# Output of a DFT surrogate for known or invented materials (not simulated directly)

We ran ML-r²SCAN on Ag2MgY2 (P4/mbm) and found that its shear modulus G is 16 GPa.